Compound & Method & Electron injection barrier [eV] \\
\hline
Ni(001) on a fluorite-structured CdF2(110) substrate & ML-r²SCAN+rVV10 with HSE06 band edges & 0.5 \\
Tl(0001) on a trigonal boria-structured B2O3(01−11) substrate & ML-r²SCAN+rVV10 with HSE06 band edges & 2.3 \\
Ti(0001) on a Mg-terminated cubic perovskite-structured KMgF3(001) substrate & ML-r²SCAN+rVV10 with HSE06 band edges & 3.1 \\
Pt(111) on a fluorite-structured PbF2(111) substrate & ML-r²SCAN+rVV10 with HSE06 band edges & 3.3 \\
CuZn(110) on a K-terminated cubic perovskite-structured KMgF3(001) substrate & ML-r²SCAN+rVV10 with HSE06 band edges & 5.4 \\
Tl(0001) on a litharge-structured PbO(001) substrate & ML-r²SCAN+rVV10 with HSE06 band edges & 0.6 \\
Ba(110) on a monoclinic tungsten trioxide-structured WO3(−101) substrate & ML-r²SCAN+rVV10 with HSE06 band edges & -0.1 \\
Bi(0001) on B2O3(01−11) (trigonal boria structure) & ML-r²SCAN+rVV10 with HSE06 band edges & 2.9 \\